Ga(010)/ScN(001) by ML-r²SCAN+rVV10 with HSE06 band edges -> electron injection barrier -0.23 eV
ZrSn₂Se₆ in I4/mmm by ML-r²SCAN+rVV10 -> formation energy -0.67 eV per atom
Ga₄B₂C₃O₃ in P1̄, point defect C_{Ga} by ML-HSE06 (remark: further charges may be stable) -> ε(+/0) − E_v 1.77 eV
Sr₄Zr₁₂Al₃Sn₅N₇(0001) surface in P6̄m2 by ML-r²SCAN -> γ_surf 0.50 J/m^2
Li₃AgSi in Pm3̄m by ML-r²SCAN -> K_0 45.8 GPa
junction between ZnTe and MgSe₀.₃₁₂₅Te₀.₆₈₇₅, strained to GaSb (001) by ML-HSE06+SOC (remark: this method failed a lab check) -> E_c(second layer) - E_c(first layer) 0.02 eV
Hf₈CdAl₂PbN₅ in P3m1 by ML-r²SCAN -> formation energy -1.21 eV per atom
ScVO₂Br₂ in Pmm2 by ML-r²SCAN+U, with HSE06's ε∞ -> static k value 10.4
V3Rh on AlGaAs2(001) by ML-r²SCAN -> interface energy 0.98 J/m^2
Sr6Lu3PaN6Cl3F5 in P3, As on N's site by ML-r²SCAN with HSE06 band edges (remark: further charges may be stable) -> ε(+/0) − E_v 0.84 eV
Cu₃Ag₂PtSe₃S in Cmc2₁ by ML-r²SCAN -> ρ(300 K) 99 μΩ cm
Ag₃TaS₄ in P4̄3m, point defect P_{S}, in the growth that favours it most by ML-r²SCAN+rVV10 with HSE06 band edges (remark: further charges may be stable) -> defect formation enthalpy with the Fermi energy at midgap 2.17 eV
amorphous Si52Mg33Ta9Ti6 oxide by ML-HSE06 (remark: a learned potential made the glass) -> estimated gap with tail states 4.70 eV
bilayer YBr₂ by ML-r²SCAN+rVV10 (remark: this method failed a lab check) -> work of adhesion 0.195 J/m^2
Y₁₆Zn₃₁P in Fmm2 by ML-r²SCAN -> K_0 74 GPa
amorphous La/Sn-doped In₂O₃ (10 cation % La and 9 cation % Sn) by ML-r²SCAN (remark: a learned potential made the glass) -> low-frequency dielectric constant 16.9
interface between crystalline TaC and amorphous Al₂O₃, with 2 O/nm² at the interface by ML-r²SCAN (remark: a learned potential made the glass) -> ideal work of separation with unrelaxed surfaces 3.17 J/m^2
Zr₂Co₃Ru in P6₃/mmc by ML-r²SCAN -> modulus of elasticity in shear 55 GPa
silver aluminum oxide (AgAlO₂) in R3̄m, point defect Mg_{Al} by ML-r²SCAN with HSE06 band edges (remark: further charges may be stable) -> ε(0/-) − E_v 0.23 eV
junction between Al₀.₁₂₅Ga₀.₈₇₅As₀.₈₇₅P₀.₁₂₅ and GaAs₀.₈₁₂₅P₀.₁₈₇₅, strained to In₀.₂₅Ga₀.₇₅As (001) by ML-HSE06+SOC (remark: this method failed a lab check) -> E_v(first layer) - E_v(second layer) -0.06 eV
Sr0.5Ca0.5HfO3/PbHfO3 on SrHfO3(001) by an ML model of a dielectric-dependent hybrid+SOC (remark: this method failed a lab check) -> E_v(first layer) - E_v(second layer) -1.27 eV
CrP₂/6H-SiC(0001̄) by ML-r²SCAN with HSE06 band edges (remark: this method failed a lab check) -> electron injection barrier 1.09 eV
amorphous tantalum-carbon (9 at.% Ta and 91 at.% C, density 2.310 g/cm³) by ML-r²SCAN+rVV10 (remark: a learned potential made the glass) -> modulus of elasticity in tension 270 GPa
NiSb2 on BeTe(001) by ML-r²SCAN -> interface energy 0.90 J/m^2